Machine-learning estimates, not calculations

Calculations on an orthorhombic FeAl6 (100)/cubic NiMnSb (100) junction with ML-r2SCAN+rVV10 yield a separation work of 3.02 J/m2. With ML-r2SCAN+rVV10, we obtain for a rhombohedral Al4C3 (0001)/cubic PbTiO3 (100) junction a separation work of 1.62 J/m2. Calculations on a tetragonal Na2HgO2 (001)/cubic SrN2O6 (100) junction with ML-r2SCAN+rVV10 yield a separation work of 0.28 J/m2. Calculations on a tetragonal WSi2 (101)/hexagonal ZrB2 (11-20) junction with ML-r2SCAN+rVV10 yield a separation work of 3.55 J/m2.